Estimates from a network trained on simulations for possibly hypothetical materials (not calculations).

ML-r2SCAN with HSE06 band edges run on silver contact on 4H-SiC(000-1) (remark: this method failed a lab check) finished: electron barrier = 1.5 eV